Surrogate-model predictions

HfO2 (Pca21), Ti on the Hf site next to an extra, interstitial Cu atom; ML-HSE06; binding energy associated with Ti_Hf(0) + Cu_i(+3) → Ti_Hf–Cu_i(+3): 0.63 eV
diamond cubic Si (Fd-3m), Li_i defect as a nearest neighbour of the Na interstitial; ML-predicted HSE06; binding energy of the complex formed via Li_i(+1) + Na_i(+1) → Li_i–Na_i(+2): -0.33 eV
diamond, oxygen in place of one carbon atom beside calcium on the carbon site; ML-estimated HSE06; binding energy for Ca_C(+1) + O_C(+1) → Ca_C–O_C(+2): 4.33 eV
germanium, 1NN complex of a single Fe interstitial with a vacant Ge site; surrogate HSE06; binding energy at E_F = mid-gap: 1.79 eV
Hf0.5Zr0.5O2 in hafnia's polar orthorhombic form, with Hf and Zr in alternate (001) planes, Be_Hf substitutional defect immediately neighbouring the H interstitial; surrogate HSE06; neutral-state association energy: 5.11 eV
α-quartz SiO2, first-neighbour pair formed by the Cr_i defect and Si at a site normally held by O; ML-HSE06; charge-neutral pair binding energy: 3.8 eV
alpha-Al2O3 (R-3c), substitutional As on the O site directly beside C at a site normally held by O; ML-HSE06; pair binding energy for a Fermi level at the conduction band's bottom: 0.14 eV
baddeleyite (ZrO2), complex of W on the Zr sublattice and Al at a site normally held by Zr at nearest-neighbour separation; surrogate HSE06; association energy for Al_Zr(-1) + W_Zr(+2) → Al_Zr–W_Zr(+1): 0.74 eV
4H-SiC, Ge-on-C substitution next to Ti occupying one Si site; estimated HSE06; binding energy (positive if they attract) (between neutral defects): 0.27 eV
wurtzite AlN, C on Al's site next to Sc on Al's site; estimated HSE06; binding energy (positive if they attract) (C_Al(-1) + Sc_Al(0) → C_Al–Sc_Al(-1)): 0.7 eV